amorphous B0.7In0.3O1.5 on monolayer WSe2 / ML-r2SCAN with hybrid band edges (remark: a learned potential made the glass; this method failed a lab check) / electron barrier 0.19 eV
a-Si₀.₆Er₀.₄O₁.₈/Si / ML-r2SCAN with hybrid band edges (remark: a learned potential made the glass; this method failed a lab check; 4f levels left out) / electron barrier 2.20 eV
a-Ti₀.₆Hf₀.₄O₁.₇₁N₀.₁₉/GaN / ML-r2SCAN with hybrid band edges (remark: a learned potential made the glass; this method failed a lab check) / electron barrier 0.67 eV
a-Sc₀.₆La₀.₄O₁.₅/SiGe / ML-r2SCAN with hybrid band edges (remark: a learned potential made the glass; this method failed a lab check) / electron barrier 2.20 eV